Approximate values: calculated results with some random noise added.

Q: What is the approximate r²SCAN energy of segregation from the germanium interior to the interface for interstitial fluorine at the interface of Si₀.₅Ge₀.₅ grown on (001)-oriented germanium (1.55 x 10^14 cm^-2) (remark: the alloy is an ordered stand-in)? A: -0.36 eV.
Turning to the Sc–vacancy pair moving on the Al sublattice in corundum aluminum oxide (3- charge state), the approximate r²SCAN migration barrier in all three dimensions amounts to 2.39 eV.
With the approximate r²SCAN+rVV10 with HSE06 band edges functional, the valence band offset ΔE_v (positive if lower in InOCl) for monolayer indium oxychloride stacked on monolayer SiH (remark: this method failed a lab check: barrier for holes) works out to 3.05 eV.
In this work, the electron injection barrier shift for P at film void site 3 (neighbors Ti ×1, Si ×4) in a-Ti₀.₅₀Si₀.₅₀/Si contact stack sample #6 at the approximate HSE06 + SOC level is 0.05 eV.
Applied to F in an interstitial position complexed with substitutional N on the O site in quartz (silica) (P3₂21, no. 154) (remark: N_O–F_i can rearrange into a lower defect; F_i can rearrange into a lower defect), approximate r²SCAN gives the association energy ((N_O–Fᵢ)⁺¹ from N_O⁺¹ + Fᵢ⁰, energy released on pairing) as about 2.76 eV.
Approximate PBE0 puts the association energy ((As_Si–V_Si)⁺¹ from As_Si⁺¹ + V_Si⁰, energy released on pairing) for the Si vacancy complexed with substitutional As on the Si site in alpha-quartz silica (P3₂21, no. 154) (remark: As_Si–v_Si(+1) may not be converged) at 1.1 eV.
Evaluating the charge-state transition level (+2/+1) referenced to the VBM for the F vacancy complexed with substitutional O on the F site in calcium fluoride (Fm3̄m, no. 225) (remark: the host may rearrange around O_F–v_F(+2)) with approximate PBE0 gives 2.6 eV.
If you need the charge-state transition level (0/−1) referenced to the VBM for substitutional Ca on the La site in rhombohedral perovskite LAO, approximate PBE0 gives 0.43 eV.
The approximate HSE06 value of the dopant energy at the interface relative to that in bulk In₀.₅Al₀.₅As for substitutional Te on the As or P site at the In₀.₅Al₀.₅As/InP(001) heterointerface (1.43 x 10^14 cm^-2) is -0.08 eV.
For the site energy w.r.t. the main interface site (substitutional, bulk-like Ge) for Cu as an interstitial at the interface of Ge on Si(110) (1.59×10¹⁴ per cm²) (remark: another sort of site lies lower), the approximate r²SCAN value is about -0.38 eV.
